Rough figures, taken from calculations and perturbed at random.

For the hole barrier from the first layer into the second for the junction between GaAs and Al$_{0.25}$Ga$_{0.75}$As$_{0.875}$P$_{0.125}$, (001) orientation, at the in-plane lattice constant of GaAs$_{0.0625}$P$_{0.9375}$, the approximate HSE06 + spin-orbit coupling value is about 0.30 eV.
Q: What is the approximate DFT-HSE06 binding energy (positive if they attract) (between neutral defects) for F on O's site next to Si on Ge's site in rutile GeO2 (P42/mnm)? A: about -0.10 eV.
Approximate DFT-HSE06 binding energy (positive if they attract) (Fermi level at mid-gap) for the vacancy-Ga pair (V$_\text{O}$–Ga$_\text{Sn}$) in tetragonal SnO: about 0.52 eV.
Estimated unrelaxed work of separation for the In(101)/WSSe monolayer (S side down) junction (approximate r²SCAN+rVV10): about 0.33 J/m².
Evaluating the segregation energy per defect for the Cu Σ5(210) GB with two O interstitials (sites 1 and 2) in a 2× supercell with approximate r²SCAN (VASP, on a learned potential's structure, mesh ang: 24) gives about -1.16 eV.
For a system consisting of the Mg–vacancy pair moving on the W sublattice in W, the approximate DFT-r2SCAN vacancy formation energy is about 4.3 eV.
Density functional theory with approximate DFT-r2SCAN puts the lowest energy found relative to the nearest pair (charge -1, 5.67 Å apart) for the Mg-In pair (Mg$_\text{Ga}$–In$_\text{Ga}$) in GaAs at about -0.1 eV.
For silicon contacted by amorphous Ti$_{0.50}$Si$_{0.50}$ (sample 11) with In in place of Si at site 1 of plane 4 (4 neighboring Si atoms), we find the approximate r²SCAN (VASP, relaxed, k points: 4, spin orbit: False) shift of the electron barrier to be about 0.5 eV.
The approximate DFT-HSE06 prediction for the transition level above valence band (+1/0) of the Cl-B pair (Cl$_\text{C}$–B$_\text{C}$) in 4H-SiC (P6$_3$mc) is 2.73 eV.
For a system consisting of the Al–vacancy pair moving on the B sublattice in BN (F-43m, zinc-blende, -3 charge state), the approximate DFT-r2SCAN migration barrier (in all three dimensions) is 3.28 eV.
Here the transition level above valence band (+1/0) for the Sn-Be pair (Sn$_\text{C}$–Be$_\text{C}$) in C (Fd-3m) is given by approximate DFT-r2SCAN as about 0.3 eV.
Going by approximate r²SCAN (VASP, on a learned potential's structure, cutoff ev: 450, mesh ang: 32), the segregation energy per defect for a Σ5(310) grain boundary in Cu with C in hole 1 and O for its roomy atom should be about -1.00 eV.
When O on S's site next to W on Mo's site in 2H-MoS2 (P63/mmc) is treated with approximate DFT-HSE06, the binding energy (positive if they attract) (between neutral defects) is about -0.1 eV.
Modelling amorphous Ta0.7Zr0.3O2.35 on Ge (remark: a learned potential made the glass; this method failed its lab check) with approximate r²SCAN with hybrid band edges, one finds that the hole barrier is 3.17 eV.
For reference, the approximate DFT-HSE06 metastable transition level below conduction band (+3/+2) for the Be-B pair (Be$_\text{B}$–B$_\text{N}$) in h-BN (remark: B_N–Be_B(+3) may not be converged) is 4.19 eV.
With the approximate DFT-r2SCAN functional, the segregation energy (from the interior of Si) for Tl substituting for Ge or Si at the Si/Si$_{0.75}$Ge$_{0.25}$(001) interface (0.83×10¹⁴/cm²) (remark: the alloy is an ordered stand-in) works out to -0.02 eV.
